A fitted model's guesses for materials that may not exist (not simulated directly).

Ta2Si on O-terminated diamond(111)
functional: ML-r2SCAN with HSE06 band edges
remark: this method failed a lab check
barrier height Φ$_{Bn}$: 3.2 eV

interface between Pb(001) and spinel-structured ZnAl$_2$O$_4$(001)
functional: ML-r2SCAN+rVV10 with HSE06 band edges
barrier height Φ$_{Bn}$: 2.4 eV

FrSiH3 (P21/m)
functional: ML-DFT (r2SCAN)
effective mass of a hole (m*$_h$): 1.2 m₀

Cr$_3$Si$_4$O$_{12}$ (#1)
functional: ML-r2SCAN+U and HSE06
low-frequency dielectric constant: 6.4

Hf$_2$S (dihafnium sulfide) (#164)
functional: ML-PBEsol + spin-orbit coupling
electrical resistivity at 300 K: 24 μΩ cm

Ca$_6$CdMnO$_8$ (#123)
functional: ML-r2SCAN+U
conduction-band effective mass: 0.4 m₀

Sm$_3$AlO$_6$ (#206), migration of the oxygen vacancy, ion charge: -2, path: the easiest
functional: ML-HSE06 on a learned potential's paths
migration energy: 0.7 eV

ordered ZnTe$_{0.25}$Se$_{0.5}$S$_{0.25}$ (#82)
functional: ML-HSE06+D3
E$_{form}$: -0.8 eV per atom